Machine-learning estimates, not calculations

## 4H-SiC, Ag-for-C substitution next to an Al-for-C substitution
ML-predicted HSE06 results
binding energy (positive if they attract) (between neutral defects): 1.46 eV